These calculated values have been blurred a little, so none is exact

* monoclinic HfO2 in #14, O–Ti defect pair (O_i–Ti_Hf): approximate HSE06 transition level above valence band (0/-2) 2.67 eV